Estimated by a model fitted to DFT

## Mg(101̄0) covered by NiGe(001)
surrogate r2SCAN+rVV10 results
ideal work of separation (W_sep): 1.91 J m⁻²

## CaTiO₃(001) covered by ZrB₂(0001)
surrogate r2SCAN+rVV10 results
remark: this method failed a lab check: work of separation
ideal work of separation (W_sep): 2.65 J m⁻²